Surrogate-model predictions

Q: What does ML-r2SCAN+rVV10 give for the NbSi2 (11−21)/Ba (110) interface (remark: this method has passed no lab check, and failed one on pairs that react)?
A: The work of separation is 1.85 J/m².

Q: What does ML-r2SCAN+rVV10 give for I41md NbAs(001) on P-31c Ti6O(10-10)?
A: The work of separation is 5.45 J/m².